Estimated by a model fitted to DFT

crystal; theory; remark; work of separation [J/m²]
P63/mmc Ti2GaN(0001) on P63/mmc TaS2(0001); estimated r2SCAN+rVV10; -; 3.38
cubic Si(100) grown on rhombohedral RbLaO2(0001); estimated r2SCAN+rVV10; -; 0.46
cubic LuMg(110) grown on half-Heusler YNiSb(100); estimated r2SCAN+rVV10; this method failed a lab check: work of separation; 2.12
Cmcm Pd3S(111) on Fm-3m ThP(100); estimated r2SCAN+rVV10; -; 2.75
bcc Mo(111) grown on cubic Co2MnSi(110); estimated r2SCAN+rVV10; -; 4.07
tetragonal SrS2(112) grown on tetragonal Cu2ZnSiTe4(110); estimated r2SCAN+rVV10; -; 0.89
hexagonal Hf2S(0001) grown on hexagonal LaCu2(0001); estimated r2SCAN+rVV10; -; 3.65
cubic ZrC(100) grown on monoclinic Ta2Se3(10-1); estimated r2SCAN+rVV10; -; 0.96